This document contains no calculations or measurements, only machine-learned estimates of what each named method would give. Some random noise has been added.

Applied to arsenic at a site normally held by Si sitting between the ErAs (rock salt) film and the SiGe(001) surface (remark: an idealized interface), ML-DFT (r2SCAN) gives the best-site segregation energy as about -1.4 eV.
Result for a vacancy of Ti next to Si on Ti's site in anatase TiO2 (I41/amd), ML-hybrid DFT (HSE06) level, pairing energy (neutral pair from neutral constituents, isolated defects minus complex): 0.1 eV.
Evaluating the segregation energy per dopant atom for an interstitial tantalum atom at the interface of Tl on Si(001) (remark: an idealized interface) with ML-DFT (r2SCAN) gives -1.18 eV.
The ML-hybrid DFT (HSE06) number for the defect binding energy (pair and separate parts all uncharged, positive means bound) of the first-neighbour pair formed by one palladium atom in place of a host W atom and one silver atom adsorbed on the sheet in 1L-WS2 is 1.9 eV.
According to ML-hybrid DFT (HSE06), the binding energy (energy released on pairing) for neutral pair from neutral constituents for Li on Si's site next to interstitial Ru in diamond cubic Si (Fd-3m) equals about 2.8 eV.
For reference, the ML-hybrid DFT (HSE06) complex binding energy (energy cost of separating the pair) for neutral defects for the v_Ge–Pt_Ge center in Ge is 1.7 eV.
For a system consisting of Sr at a substitutional site complexed with the Ag interstitial in silicon-I, the ML-hybrid DFT (HSE06) binding energy (energy released on pairing) for neutral defects is 2.93 eV.
Result for substitutional tin at the junction of GdSi2 and Si(001) (remark: an idealized interface), ML-DFT (r2SCAN) level, dopant segregation energy (positive if the dopant prefers the semiconductor interior to every interface site): -0.7 eV.
The ML-hybrid DFT (HSE06) data give the E<sub>b</sub> (positive means attraction) for neutral defects for a pair made of interstitial Cr and interstitial S in Ge as about 1.23 eV.
[ML-hybrid DFT (HSE06)] The E$_{bind}$ for neutral defects (isolated defects minus complex) for vanadium on the La site complexed with Li on the Al site in rhombohedral LAO (R-3c, no. 167) is 5.0 eV.
Our ML-hybrid DFT (HSE06) estimate of the binding energy (positive if they attract) (between neutral defects) for the (Si_Zn–Y_Zn) defect complex in ZnSe is 0.1 eV.
Based on ML-hybrid DFT (HSE06), the binding energy Eb (neutral pair from neutral constituents, positive = bound) for P on C's site next to interstitial Nb in 4H-SiC (P63mc) is estimated at about 0.84 eV.
Modelling Bi(0001) bonded to Al-terminated Nb2AlC(0001) with a sheet density of 1.0e15 chlorine atoms per cm² in between (remark: this method has passed no lab check, and failed one on pairs that react) with ML-r²SCAN+rVV10, one finds that the work of separation after relaxation is 0.6 J/m^2.
The ML-DFT (r2SCAN) result for the segregation energy (final minus initial energy as the dopant leaves the semiconductor interior for the best interface site) of the carbon-on-Ge substitution at the PdSi (MnP type)/Ge(001) interface (remark: an idealized interface) is about -0.83 eV.
For the Rh(111)/IrO2(101) junction incorporating 7.1e14 hydrogen atoms per square centimetre (remark: not checked against measurements), the separation energy per unit area (after relaxation, impurity kept on the side that minimizes the energy) at the ML-DFT (r2SCAN) level of theory is 1.65 J/m^2.
Note on phosphorus on the Ge sublattice at the interface between NbGe2 and Ge(110) (remark: an idealized interface): segregation energy with ML-DFT (r2SCAN) is about -1.6 eV.
Applied to the vacancy-centred NV cluster in α-Ge after capturing a single fluorine interstitial (remark: all defects neutral), ML-hybrid DFT (HSE06) gives the interstitial trapping energy as 2.1 eV.
For a system consisting of the Cu(111)/B-terminated NbB2(0001) interface with 1/2 ML of oxygen (remark: not checked against measurements), the ML-DFT (r2SCAN) relaxed work of separation is 0.87 J/m^2.
